Machine-learning estimates, not calculations

ML-HSE06 predicts that a vacant Hf site adjacent to a vacancy left by a missing Hf atom in Hf0.5Zr0.5O2 in hafnia's polar orthorhombic form, with Hf and Zr in alternate (001) planes has a binding energy (positive if they attract) (Fermi level at the host's own trapped hole's level) of 1.47 eV.
surrogate HSE06 predicts that Li substituting for Hf paired with a Sr atom occupying a Hf site in HfO2 (space group Pca21) (remark: shallow levels aren't counted) has a -3/-5 level relative to the VBM of 2.38 eV.
estimated r2SCAN gives interstitial Ru atoms with charge +2 in cubic BN a migration barrier of 3.04 eV.
ML-estimated HSE06 gives the As-on-O substitution next to the B-on-Si substitution in alpha-quartz SiO2 an association energy for As_O(+2) + B_Si(0) → As_O–B_Si(+2) of 4.6 eV.
ML-estimated HSE06 gives a nearest-neighbor pair of interstitial nitrogen and chlorine at an oxygen site in monoclinic ZrO2 a binding energy of the neutral pair of 2.76 eV.
surrogate HSE06 gives C on the O site paired with a O vacancy carrying total charge 0 in SnO (space group P4/nmm) (tetragonal) a migration barrier of 1.97 eV.
ML-predicted HSE06 gives tungsten replacing a zinc atom beside a Te_Se substitution in zinc-blende ZnSe a complex binding energy with E_F at the valence band's top of 0.24 eV.
ML-HSE06 predicts that beryllium replacing an indium atom next to gallium in place of one phosphorus atom in zinc-blende InP (remark: shallow levels aren't counted) has a (-1/-2) level measured from the valence band maximum of 1.29 eV.
estimated HSE06 predicts that a nearest-neighbor pair of a W atom occupying a Si site and a F_N substitution in sinoite (Si2N2O) has a neutral complex dissociation energy of 1.43 eV.
estimated r2SCAN gives Co atom at an interstitial site with charge +2 in zinc-blende ZnS a migration barrier of 0.53 eV.
ML-estimated r2SCAN gives diffusing W interstitials with charge 0 in GaAs (zinc-blende) an activation energy for migration of 1.19 eV.
ML-HSE06 gives migration of interstitial niobium in Al2O3 (space group C2/m) (θ-phase, charge +2) an activation energy for migration of 1.13 eV.
surrogate HSE06 gives one Se atom in place of a host N atom in the first coordination shell of one Na atom in an interstitial position in wurtzite GaN (space group P63mc) a Fermi-level-dependent binding energy at mid-gap of -0.35 eV.
surrogate HSE06 predicts that Hf at a Ga site next to Si substituting for Ga in monoclinic Ga2O3 has a Fermi-level-dependent binding energy at the conduction band's bottom of -0.28 eV.
ML-estimated HSE06 predicts that the Fe_Al-Sn_Al complex in wurtzite AlN (remark: shallow levels aren't counted) has a thermodynamic charge transition level (+1/0) from the valence band of 2.75 eV.
surrogate HSE06 gives Sb substituting for Si as a nearest neighbour of Pd at a site normally held by Si in SiGe, ordered as zinc blende (the real alloy is random) a binding energy of the -1 complex of 0.5 eV.
estimated HSE06 predicts that migration of interstitial tungsten in Sc2O3 (space group Ia-3) (bixbyite, charge +2) has a migration barrier of 2.44 eV.
surrogate HSE06 predicts that Mg in place of one Zr atom next to Sn at a Si site in zircon, ZrSiO4 (remark: shallow levels aren't counted) has a charge transition level (-2/-4) below the conduction band minimum of 0.08 eV.
surrogate HSE06 predicts that F_Ge bound to a nearest-neighbour Ge vacancy in charge state -1 in Ge (space group Fd-3m) (diamond-cubic) has a migration barrier of 1.46 eV.
ML-predicted HSE06 predicts that H on C's site next to interstitial K in 4H-SiC (remark: shallow levels aren't counted) has a 0/-1 ionization level above the VBM of 2.14 eV.
estimated HSE06 gives a nearest-neighbor pair of a manganese atom at an interstitial site and bismuth replacing a silicon atom in silicon (remark: shallow levels aren't counted) a ε(+1/0) above the valence band maximum of 0.83 eV.
ML-predicted HSE06 gives the In_Zn-Li_i pair in zincite (ZnO) a binding energy (attraction positive) for In_Zn(+1) + Li_i(+1) → In_Zn–Li_i(+2) of -0.49 eV.
surrogate HSE06 predicts that the complex formed by a substitutional Se impurity at the S site and the vanadium interstitial in molybdenite (molybdenum disulfide) (space group P6₃/mmc, no. 194) (remark: shallow levels aren't counted) has a (2+/+) defect level above the top of the valence band of 0.8 eV.
estimated HSE06 predicts that a nearest-neighbor pair of Ta replacing a Si atom and substitutional P on the O sublattice in hafnon, HfSiO4 (remark: shallow levels aren't counted) has a ε(+8/+6) referenced to the valence band edge of 0.18 eV.
estimated HSE06 predicts that Al on Ce's site next to Ge on Ce's site in ceria (CeO2) (space group Fm-3m) (remark: shallow levels aren't counted) has a thermodynamic +2/+1 level above the valence band of 0.63 eV.
estimated HSE06 predicts that interstitial F in the first coordination shell of P substituting for W in 2H-WSe2 (space group P63/mmc) (remark: shallow levels aren't counted) has a 0/-1 level, VBM-referenced of 0.66 eV.
ML-predicted HSE06 gives the Y interstitial carrying total charge +3 in SrTiO3 (tetragonal) an energy barrier for diffusion (excluding formation) of 1.69 eV.
surrogate HSE06 gives Si at an Y site paired with a Te atom occupying an O site in cubic Y2O3 (space group Ia-3) a defect-pair binding energy for Si_Y(-1) + Te_O(-1) → Si_Y–Te_O(-2) of 1.8 eV.
surrogate HSE06 gives C on In's site next to Ca on Ga's site in In0.5Ga0.5As, with In and Ga in alternate (001) planes (the real alloy is mostly random) a neutral binding energy of 1.43 eV.
estimated HSE06 gives K on Ga's site next to interstitial F in InGaZnO4 (space group P2/m) (an ordered alloy) a binding energy (positive if they attract) (K_Ga(0) + F_i(+1) → K_Ga–F_i(+1)) of 1.54 eV.
ML-estimated HSE06 predicts that a Ca atom occupying a C site next to a Ti_C substitution in C (space group Fd-3m) has an energy lowering upon pairing, Ca_C(-2) + Ti_C(0) → Ca_C–Ti_C(-2) of 1.29 eV.
ML-r2SCAN gives Mn_i in charge state +3 in MgO (rock-salt) a migration enthalpy of 0.95 eV.